Rough figures, taken from calculations and perturbed at random

zinc-blende ZnS, Al on Zn's site next to Cl on S's site by approximate HSE06 (remark: Al_Zn–Cl_S(+2) is lower with its parts further apart) → complex binding energy for total charge +2 -0.75 eV